Estimated by a model fitted to DFT

With surrogate r2SCAN+rVV10, we obtain for CuSe₂(101)/PdSb₂(110) an ideal work of separation (W_sep) of 1.1 J m⁻².

Calculations on Im-3m Cr(110) on R-3m Sb2Te2Se(0001) with surrogate r2SCAN+rVV10 (remark: this method failed a lab check: work of separation) yield an ideal work of separation (W_sep) of 1.51 J m⁻².

With surrogate r2SCAN+rVV10, we obtain for Ibam Ti6Ge5(110) on P4/mbm Hf3Si2(100) an ideal work of separation (W_sep) of 3.17 J m⁻².

With surrogate r2SCAN+rVV10, we obtain for the LiGaO₂(100) (β-NaFeO2 structure)/Ni(111) interface (remark: this method failed a lab check: a work of adhesion's change between two substrates) a separation work of 1.97 J m⁻².

With surrogate r2SCAN+rVV10, we obtain for ScSb(100)/YB₆(111) an ideal work of separation (W_sep) of 1.08 J m⁻².

Calculations on MgB₂(0001)/SrSe(100) with surrogate r2SCAN+rVV10 (remark: this method failed a lab check: work of separation) yield an ideal work of separation (W_sep) of 0.85 J m⁻².

With surrogate r2SCAN+rVV10, we obtain for Pnma Cr3C(011) on Fm-3m HfB12(100) an ideal work of separation (W_sep) of 5.16 J m⁻².

Calculations on Ima2 Ca2Al2O5(010) on P2/c InTaO4(010) with surrogate r2SCAN+rVV10 yield an ideal work of separation (W_sep) of 1.74 J m⁻².

With surrogate r2SCAN+rVV10, we obtain for TaGe₂(0001)/InP(100) (remark: this method failed a lab check: work of separation) an ideal work of separation (W_sep) of 2.03 J m⁻².

With surrogate r2SCAN+rVV10, we obtain for rock-salt NbN(100)/Ti₂AlN(101̄0) an ideal work of separation (W_sep) of 1.55 J m⁻².

Calculations on Pnma SrY2O4(100) on P-3m1 Er2O2Se(0001) with surrogate r2SCAN+rVV10 yield an ideal work of separation (W_sep) of 0.82 J m⁻².

Calculations on YGa₂(0001)/CsAu(110) with surrogate r2SCAN+rVV10 (remark: this method failed a lab check: work of separation) yield an ideal work of separation (W_sep) of 1.29 J m⁻².